Surrogate-model predictions

Q: What does surrogate DFT-HSE06 give for As on O's site next to a vacancy of O in monoclinic HfO2 in P21/c (remark: shallow levels aren't counted)?
A: The (5+/7+) defect level above the top of the valence band is 1.14 eV.

Task: estimate the ML-DFT-HSE06 result for Ga on Zr's site next to interstitial Cr in monoclinic ZrO2 in P21/c (remark: shallow levels aren't counted).
Answer: (2+/3+) defect level above the top of the valence band 0.28 eV

Task: estimate the ML-estimated DFT-r2SCAN result for Cu migration by the vacancy mechanism in Al2O3 in R-3c (corundum, on Al's site, paired with a vacancy of Al, charge -5).
Answer: migration barrier 2.19 eV

Q: What does estimated DFT-HSE06 give for substitutional Te on the O site neighboring substitutional Mo on the Ti site (Te(O)–Mo(Ti)) in anatase TiO2?
A: The E_bind (positive means attraction) for Mo(Ti)^{0} + Te(O)^{0} ⇌ (Mo(Ti)-Te(O))^{0} is 0.24 eV.

Q: What does surrogate DFT-HSE06 give for a native O interstitial neighboring substitutional B on the Zr site (O(i)–B(Zr)) in zircon (ZrSiO4) (remark: shallow levels aren't counted)?
A: The (+/2+) defect level above the top of the valence band is 0.28 eV.

Q: What does ML-DFT-HSE06 give for Pd at a substitutional site neighboring Mg at a substitutional site (Pd(Si)–Mg(Si)) in diamond cubic Si?
A: The E_bind (positive means attraction) for Fermi level at the valence band maximum is 1.67 eV.

Task: estimate the ML-estimated DFT-HSE06 result for a Cu interstitial neighboring substitutional Sb on the Si site (Cu(i)–Sb(Si)) in alpha-quartz SiO2 in P3_221, trigonal.
Answer: E_bind (positive means attraction) for Sb(Si)^{+} + Cu(i)^{2+} ⇌ (Sb(Si)-Cu(i))^{3+} -1.88 eV

Task: estimate the estimated DFT-HSE06 result for a native In interstitial neighboring substitutional Ca on the In site (In(i)–Ca(In)) in c-In2O3.
Answer: E_bind (positive means attraction) for neutral defects 3.98 eV

Task: estimate the estimated DFT-HSE06 result for Si migration by the interstitial mechanism in Ge in Fd-3m (diamond-cubic, charge +2).
Answer: migration barrier 1.12 eV

Task: estimate the ML-estimated DFT-HSE06 result for substitutional P on the N site neighboring substitutional Be on the Al site (P(N)–Be(Al)) in wurtzite AlN.
Answer: E_bind (positive means attraction) for Be(Al)^{0} + P(N)^{3+} + 2 h⁺ ⇌ (Be(Al)-P(N))^{5+} 3.28 eV

Q: What does estimated DFT-HSE06 give for substitutional P on the Si site neighboring substitutional Bi on the C site (P(Si)–Bi(C)) in 4H-SiC?
A: The E_bind (positive means attraction) for neutral defects is 1.94 eV.

Q: What does estimated DFT-r2SCAN give for V(O)-mediated Te(O) diffusion in zinc oxide (ZnO) in P6_3mc, hexagonal (wurtzite, net charge 0)?
A: The migration barrier is 2.88 eV.

Q: What does surrogate DFT-HSE06 give for substitutional Zn on the Ga site neighboring substitutional Sr on the Ga site (Zn(Ga)–Sr(Ga)) in wurtzite GaN (remark: shallow levels aren't counted)?
A: The (0/+) defect level above the top of the valence band is 0.3 eV.

Q: What does ML-estimated DFT-HSE06 give for substitutional Zn on the Al site neighboring substitutional Li on the La site (Zn(Al)–Li(La)) in rhombohedral AlLaO3 in R-3c, rhombohedral (remark: shallow levels aren't counted)?
A: The (+/2+) defect level above the top of the valence band is 0.09 eV.

Task: estimate the surrogate DFT-HSE06 result for substitutional Be on the Ga site neighboring substitutional B on the Ga site (Be(Ga)–B(Ga)) in cubic GaAs.
Answer: E_bind (positive means attraction) for neutral defects -0.07 eV

Q: What does ML-predicted DFT-HSE06 give for Re on Cu's site next to interstitial Na in Cu2O in Pn-3m?
A: The E_bind (positive means attraction) for Fermi level at the valence band maximum is -1.08 eV.